LiTa2VH3NO8 in P-1 | ML-r2SCAN | high-frequency relative permittivity 4.0
PdAu8Al2 in C2/m, (20-1) surface plane | ML-r2SCAN | work function φ 4.9 eV
SnBr4·5H2O in C2/c, (11-1) surface plane | an ML model of the study of adsorption in HSE06 (starting from r²SCAN's structures) | HSE06-calculated hydrogen adsorption energy ΔE_H 0.5 eV
Tl/Si0.4375Ge0.46875Sn0.09375 on a (001) Si substrate | ML-HSE06+SOC (remark: this method failed a lab check) | CBO (Si0.4375Ge0.46875Sn0.09375 − Tl) 0.1 eV
Fm-3m Al(100) contact to P4/nmm BaHI(001) | ML-r²SCAN+rVV10 with HSE06 band edges (remark: this method failed a lab check) | Schottky barrier to the conduction band 1.7 eV
MnN2Se2 in C2/m, Se–Mn antisite pair, charge: 0 | ML-r2SCAN | swap energy ΔE_swap for two nearby atoms 3.3 eV
Li8Nb2O9 in P-1 | ML-r²SCAN, quasi-harmonic to first order | average linear CTE at 300 K (r2SCAN) 19 10⁻⁶/K
a-Ti0.7Ta0.3O1.56N0.39/4H-SiC stack | ML-r²SCAN with hybrid band edges (remark: a learned potential made the glass; this method failed a lab check) | CBO (Ti0.7Ta0.3O1.56N0.39 − 4H-SiC) -0.6 eV
Cr5O4 in I4/m | ML-r2SCAN | electron-phonon resistivity at 300 K 73 micro-ohm cm
CsLiCeS3 in P21/m | ML-r²SCAN and r²SCAN+rVV10 | high-frequency relative permittivity 4.9
Sc3Zn4GaCo8N6 in P3m1 | ML-PBEsol | elastic shear modulus 84 GPa
calcium titanium trioxide (CaTiO3) in I4/mcm | ML-r²SCAN+U | predicted bandgap energy 2.8 eV
Co21Ga2C6 in Fm-3m | ML-PBEsol | elastic shear modulus 119 GPa
Ir7Pt in Fm-3m, (331) surface plane | ML-r2SCAN | surface energy per unit area 2.8 J m-2
RbLiSnO2 in C2/m, (100) surface plane, from the bulk band edges | ML-HSE06 | valence band maximum below the vacuum level 3.8 eV
monolayer PtTe2 on a NiSi2(110) electrode | ML-r²SCAN+rVV10 with HSE06 band edges (remark: this method failed a lab check) | Schottky barrier to the conduction band 0.8 eV